{"formula": "Mn₆RuAg₅", "sg": "Cmmm", "xc": "ML-r2SCAN", "unscreened plasma frequency [eV]": 3.38}